ML-HSE predicts that Co at the Pu position in monoclinic Na2 Pu1 S1 Se2 in C2/m, monoclinic (remark: further charges may be stable) has a (0/+) CTL above the VBM of 0.16 eV. ML-HSE predicts that Sn at the Bi position in monoclinic B3 Bi1 O6 in P2₁/c, monoclinic (remark: further charges may be stable) has a (0/+) CTL above the VBM of 1.55 eV. ML-HSE predicts that In at the Cd position in tetragonal Cd1 Cu2 S4 Sn1 in I4̄2m, tetragonal (remark: further charges may be stable) has a (0/+) CTL above the VBM of 1.06 eV. ML-HSE predicts that O at the P position in rhombohedral As1 B7 P6 in R3m, rhombohedral (remark: further charges may be stable) has a (0/+) CTL above the VBM of 0.57 eV.